Approximate values from a learned model for materials that may not exist (not simulated directly).

Calculations on Sn2Se3 [P2_1/m, monoclinic] with ML-r²SCAN+rVV10 yield a Drude plasma frequency of 0.94 eV.
Calculations on SnBa [Cmcm, orthorhombic] with ML-r²SCAN yield a Drude plasma frequency of 1.66 eV.